orthorhombic Mg₄Ni₂In₃ in #59 by ML-DFT (r2SCAN) → bulk over shear modulus 2.06
tetragonal SrAu₂Si₂ in #139 by ML-DFT (r2SCAN) → bulk over shear modulus 2.20
tetragonal HoGa₈ in #139 by ML-DFT (r2SCAN) → bulk over shear modulus 5.03
C4H8N2O3 in P21 by ML-r2SCAN+rVV10 → bulk over shear modulus 2.14
Ba2SrMg3P6O21 in P21/m by ML-DFT (r2SCAN) → bulk over shear modulus 1.69
rhombohedral Na₈HfO₆ in #148 by ML-DFT (r2SCAN) → bulk over shear modulus 1.77
tetragonal La₄ScAs₈RuPt₆ in #115 by ML-DFT (r2SCAN) → bulk over shear modulus 2.97
CaY2Ga in P4/mbm by ML-DFT (r2SCAN) → bulk over shear modulus 1.49